Values estimated by a neural network for real and hypothetical materials (not first-principles results):

Q: What does ML-r2SCAN+rVV10 give for a Mo(110)/Mo₅Si₃(101) stack (remark: this method failed a lab check)?
A: The equilibrium contact angle is 66 °.